According to ML-r2SCAN+rVV10, Cs3BaSn4Br5Cl8 (No. 139) has a hole mass of 0.170 m_e.
At the ML-r²SCAN level, amorphous alumina with a BiRu overlayer (remark: a learned potential made the glass; this method failed a lab check) shows an effective work function of 4.23 eV.
According to ML-r²SCAN, the (1 4 0) facet of YAuTe2 (No. 38) has a surface energy of 0.44 J/m2.
According to ML-r2SCAN+rVV10 with HSE06 band edges, Li_Hg in Mg2HgTe3 (No. 9) (in the growth that favours it most) (remark: further charges may be stable) has a formation energy with Fermi level in mid gap of 0.24 eV.
According to ML-HSE, Br_Se in FeSe2 (iron diselenide) (No. 58) (remark: further charges may be stable) has a transition level above valence band (+1/0) of 0.74 eV.
At the ML-r2SCAN+rVV10 level, LaZn3P3 (Pnma) shows a shear modulus of 45.5 GPa.
According to ML-r²SCAN, the LaZn/Ga2AsSb(001) interface has an interface energy of -1.75 J/m².
At the ML model of the study of adsorption in HSE06+D4 (starting from r2SCAN's structures) level, the (11-20) facet of MgTi2Ir3 (No. 164) shows an adsorption energy of H by HSE06+D4 of -1.22 eV.
At the ML-HSE06 + spin-orbit coupling level, the junction between Hg0.625Cd0.375Te and Hg0.125Cd0.875Te, (001) orientation, at the in-plane lattice constant of InP (remark: this method failed a lab check) shows an electron barrier from the first layer into the second of 0.49 eV.
At the ML-r²SCAN level, BaSr3 (Fm-3m) shows a bulk modulus of 10.9 GPa.
According to ML-r²SCAN, Ba3Pd7Al2 (R-3m) has an estimated band gap of 0.00 eV.
According to ML-HSE06 + spin-orbit coupling, the junction between tin and Si0.9375Sn0.0625, (001) orientation, at the in-plane lattice constant of Si0.5Ge0.5 (remark: this method failed a lab check) has a hole barrier from the first layer into the second of 0.81 eV.
According to ML-r²SCAN, Cs4Ag4Cu2Ga2Se5Te3 (No. 1) has an electronic permittivity by r2SCAN of 6.14.
At the ML-HSE06 + spin-orbit coupling level, the junction between Al0.9375Ga0.0625As0.5P0.5 and In0.375Al0.625P, (110) orientation, at the in-plane lattice constant of AlP (remark: this method failed a lab check) shows an electron barrier from the first layer into the second of -0.03 eV.
At the ML-r2SCAN+rVV10 level, tetragonal Cr5B3(001) covered by orthorhombic molybdenum trioxide (100) (remark: this method failed a lab check) shows a work of separation of 3.67 J/m².
At the ML-r2SCAN+rVV10 level, I-42d AgAlSe2(101) on F-43m GaAs(111)B (remark: this method failed a lab check) shows a work of separation of 0.87 J/m².
According to ML-r²SCAN, Mg3Ga2Cr12Se24 (No. 119) has a hole mass of 3.8 m_e.
According to ML-r2SCAN+rVV10, tungsten(110) on B-terminated aluminum diboride (10−14) (remark: this method failed a lab check) has a work of separation of 4.27 J/m².
According to ML-r²SCAN, Sr2Sb3NCl11F5 (C2/m) has a bulk modulus of 13.4 GPa.
According to ML-r2SCAN+U+rVV10, Fe7Zr5O18 (No. 1) (remark: without LO-TO splitting) has a highest zone-center phonon of 696 cm-1.
According to ML-r²SCAN, MgHf2C (No. 166) has a shear modulus of 55 GPa.
At the ML-r²SCAN level, the (11-21) facet of ZrTi2B6 (No. 191) shows a work function of 4.24 eV.
According to ML-r2SCAN+rVV10, BaAl2Te4 (No. 97) has an electron effective mass of 0.33 m_e.
According to ML-r²SCAN, a dilute Sn impurity in Re (rhenium) (No. 194) has a heat of solution from its element of 1.31 eV.
According to ML-HSE06 + spin-orbit coupling, the junction between Zn0.625Cd0.375Se0.5Te0.5 and indium phosphide, (001) orientation, at the in-plane lattice constant of CdS0.1875Te0.8125 (remark: this method failed a lab check) has a hole barrier from the first layer into the second of -0.09 eV.
According to ML-r²SCAN, Zn2Mg5Pd (No. 71) has a plasma frequency of 6.51 eV.
According to ML-HSE, the (11-1) surface of Sr3CaSb3As4P (P1) (from the bulk band edges) has an ionization potential of 4.03 eV.
According to an ML model of the study of adsorption in HSE06+D4 (starting from r2SCAN+rVV10's structures), the (0001) facet of La8Ir4Au (No. 166) has an adsorption energy of CO by HSE06+D4 of -1.53 eV.
According to ML-HSE, the (1 1 0) facet of SrBiO3 (No. 12) (from the bulk band edges) has an ionization potential of 4.34 eV.
According to ML-r2SCAN+rVV10, a-W0.84Zr0.11In0.05O2.815 (remark: a learned potential made the glass) has a formation energy of -2.34 eV/atom.
At the ML-r2SCAN+rVV10 level, monolayer platinum ditelluride supported on zirconium silicon selenide shows a unrelaxed work of separation of 0.32 J/m².
At the ML-r2SCAN+rVV10 level, YHf4N4 (No. 12) shows an estimated band gap of 0.00 eV.